# Neural-network predictions for possibly hypothetical materials

Crystal & Theory & Remark & Work of separation [J m-2] \\
\hline
Ia-3 La2O3(110) on R3m MoS2(0001) & ML-r2SCAN+rVV10 & this method failed a lab check & 0.4 \\
tetragonal CuBS₂(101) deposited on cubic CaS(100) & ML-r2SCAN+rVV10 & this method failed a lab check & 0.8 \\
I-42m Cu2CdGeSe4(001) on Fm-3m SrF2(110) & ML-r2SCAN+rVV10 & this method failed a lab check & 0.4 \\
orthorhombic Ni₂Si(001) deposited on W(111) (Im3̄m) & ML-r2SCAN+rVV10 & this method failed a lab check & 5.1 \\
hexagonal YSi₂(101̄1) deposited on cubic BP(110) & ML-r2SCAN+rVV10 & this method failed a lab check & 1.7 \\
BaTiN₂(001) (P4/nmm) deposited on cubic Si(100) & ML-r2SCAN+rVV10 & this method failed a lab check & 1.2 \\
monoclinic Ir₄Si₅(001) deposited on monoclinic Ga₂O₃(100) & ML-r2SCAN+rVV10 & this method failed a lab check & 1.5 \\
Pnma MoO3(100) on Pcca BiGaO3(001) & ML-r2SCAN+rVV10 & this method failed a lab check & 0.3 \\